Output of a DFT surrogate for known or invented materials (not calculations):

According to ML-r²SCAN+rVV10 with HSE06 band edges, the F-43m InAs(111)A/Cmcm CaPtO3(010) heterojunction has a VBM of InAs relative to CaPtO3 of 1.2 eV. According to ML-r²SCAN+rVV10 with HSE06 band edges, the P63/mmc SrIn2P2(0001)/P21/c As2Se3(010) heterojunction has a VBM of SrIn2P2 relative to As2Se3 of 0.9 eV. According to ML-r²SCAN+rVV10 with HSE06 band edges, the F-43m BN(111)B/I4/mmm CsAuCl3(112) heterojunction has a VBM of BN relative to CsAuCl3 of -0.3 eV. At the ML-r²SCAN+rVV10 with HSE06 band edges level, Immm Na2PtO2(011) on P-1 Ca2V2O7(100) shows a VBM of Na2PtO2 relative to Ca2V2O7 of 2.9 eV. According to ML-r²SCAN+rVV10 with HSE06 band edges, the Pnma CaZrO3(001)/F-43m ZnTe(100) heterojunction has a VBM of CaZrO3 relative to ZnTe of -3.1 eV. According to ML-r²SCAN+rVV10 with HSE06 band edges, the Pmc21 ScAlN2(010) [wurtzite (10-10)]/R-3m Sb2Te2Se(0001) heterojunction has a VBM of ScAlN2 relative to Sb2Te2Se of -0.7 eV. According to ML-r²SCAN+rVV10 with HSE06 band edges, the Pca21 HfO2(100)/I4/mmm Li2GeN2(101) heterojunction has a VBM of HfO2 relative to Li2GeN2 of -2.0 eV. At the ML-r²SCAN+rVV10 with HSE06 band edges level, I-42m Cu2ZnSiTe4(001) on F-43m CdSe(100) shows a VBM of Cu2ZnSiTe4 relative to CdSe of 0.6 eV. According to ML-r²SCAN+rVV10 with HSE06 band edges, R-3m CsICl2(01-12) on I41/a SrZnF4(101) has a VBM of CsICl2 relative to SrZnF4 of 2.5 eV. According to ML-r²SCAN+rVV10 with HSE06 band edges, Fm-3m KF(100) on Pa-3 MgTe2(100) has a VBM of KF relative to MgTe2 of -2.7 eV. According to ML-r²SCAN+rVV10 with HSE06 band edges, the Pa-3 MgTe2(100)/Pm-3m SrTiO3(100) heterojunction has a VBM of MgTe2 relative to SrTiO3 of 2.4 eV. According to ML-r²SCAN+rVV10 with HSE06 band edges, the C2/c SrAl4O7(001)/F-43m CdTe(100) heterojunction has a VBM of SrAl4O7 relative to CdTe of -2.4 eV. According to ML-r²SCAN+rVV10 with HSE06 band edges, the R-3c AlF3(0001)/Pnma LaYO3(110) heterojunction has a VBM of AlF3 relative to LaYO3 of -4.6 eV. At the ML-r²SCAN+rVV10 with HSE06 band edges level, the I-42d CaGeN2(101)/F-43m CdTe(111)B heterojunction shows a VBM of CaGeN2 relative to CdTe of -0.5 eV. According to ML-r²SCAN+rVV10 with HSE06 band edges, the R-3m RbHoS2(0001)/I41/amd TbVO4(100) heterojunction (remark: 4f levels left out) has a VBM of RbHoS2 relative to TbVO4 of 3.9 eV. According to ML-r²SCAN+rVV10 with HSE06 band edges, the Immm RbO(001)/Cmcm BaZnOS(010) heterojunction has a VBM of RbO relative to BaZnOS of 2.5 eV. According to ML-r²SCAN+rVV10 with HSE06 band edges, R-3c Fe2O3(01-12) on C2/c SrSiO3(10-1) has a VBM of Fe2O3 relative to SrSiO3 of 1.6 eV. According to ML-r²SCAN+rVV10 with HSE06 band edges, P63/mmc InGaO3(11-20) on Pnma SrZnO2(001) has a VBM of InGaO3 relative to SrZnO2 of -0.8 eV. According to ML-r²SCAN+rVV10 with HSE06 band edges, the P-3m1 ThCu2P2(0001)/F-43m GaAs(111)B heterojunction, fit 3 has a VBM of ThCu2P2 relative to GaAs of -0.2 eV. At the ML-r²SCAN+rVV10 with HSE06 band edges level, the Pmc21 ScAlN2(110) [wurtzite (10-10)]/Ibam Ba2ZnAs2(010) heterojunction, fit 3 shows a VBM of ScAlN2 relative to Ba2ZnAs2 of -1.8 eV. According to ML-r²SCAN+rVV10 with HSE06 band edges, Cmce BaB2Se6(001) on Cmc21 Bi2GeO5(110) has a VBM of BaB2Se6 relative to Bi2GeO5 of 0.5 eV. According to ML-r²SCAN+rVV10 with HSE06 band edges, the C2/m As2Te3(201)/P4mm PbTiO3(100) heterojunction has a VBM of As2Te3 relative to PbTiO3 of 0.8 eV. At the ML-r²SCAN+rVV10 with HSE06 band edges level, the P-3m1 HfSe2(0001)/P-3m1 Hf2N2S(0001) heterojunction shows a VBM of HfSe2 relative to Hf2N2S of -0.2 eV. At the ML-r²SCAN+rVV10 with HSE06 band edges level, the R-3m YOF(01-12)/F-43m AlAs(111)A heterojunction shows a VBM of YOF relative to AlAs of -3.9 eV. At the ML-r²SCAN+rVV10 with HSE06 band edges level, the R3m InSe(0001)/Fm-3m CaF2(110) heterojunction, fit 2 shows a VBM of InSe relative to CaF2 of 3.2 eV. At the ML-r²SCAN+rVV10 with HSE06 band edges level, the P-1 Nb2Se9(010)/F-43m ZnTe(111)B heterojunction shows a VBM of Nb2Se9 relative to ZnTe of -0.5 eV. At the ML-r²SCAN+rVV10 with HSE06 band edges level, the I4/mmm K2MgH4(001)/Pm-3m SrTiO3(100) heterojunction shows a VBM of K2MgH4 relative to SrTiO3 of 0.5 eV. According to ML-r²SCAN+rVV10 with HSE06 band edges, the P42/mnm MgF2(110)/R-3m RbTmO2(0001) heterojunction (remark: 4f levels left out) has a VBM of MgF2 relative to RbTmO2 of -7.2 eV. At the ML-r²SCAN+rVV10 with HSE06 band edges level, the R-3m CdCN2(01-12)/F-43m GaP(110) heterojunction shows a VBM of CdCN2 relative to GaP of -1.1 eV. At the ML-r²SCAN+rVV10 with HSE06 band edges level, Cmc21 Cs2Se3(010) on F-43m AlAs(100) shows a VBM of Cs2Se3 relative to AlAs of -0.6 eV. At the ML-r²SCAN+rVV10 with HSE06 band edges level, the Cmcm NaAlF4(010)/P2/c Lu2WO6(100) heterojunction, fit 2 shows a VBM of NaAlF4 relative to Lu2WO6 of -2.8 eV. At the ML-r²SCAN+rVV10 with HSE06 band edges level, the P63/mmc BaAgP(0001)/Fm-3m GeTe(111) heterojunction shows a VBM of BaAgP relative to GeTe of 0.2 eV.